Rough figures, taken from calculations and perturbed at random

The Ga$_{\mathrm{Ti}}$-V$_{\mathrm{O}}$ associate in rutile titania was studied in approximate HSE06 (remark: sensitive to the host's soft mode), where its (+/0) defect level below the bottom of the conduction band equals 1.09 eV.

The B$_{\mathrm{Ga}}$-N$_{\mathrm{As}}$ associate in zinc-blende gallium(III) arsenide (F$\bar{4}$3m) was studied in approximate HSE06 (remark: B_Ga–N_As(-2) has rearranged away from the named sites), where its (0/2−) defect level below the bottom of the conduction band equals 0.43 eV.